Ca4Se3S in P2/c, Cu on S's site / ML-hybrid DFT (HSE06) (remark: further charges may be stable) / (-/0) thermodynamic transition level above the valence band edge 2.18 eV